Machine-learning estimates, not calculations

hexagonal Ti(0001)/hexagonal YGa2(10-11) / ML-estimated r²SCAN+rVV10 / interfacial work of separation 3.1 J m⁻²
orthorhombic PtGe2(110)/tetragonal Ba3TiS5(001) / ML-estimated r²SCAN+rVV10 (remark: this method failed a lab check: work of separation) / interfacial work of separation 0.95 J m⁻²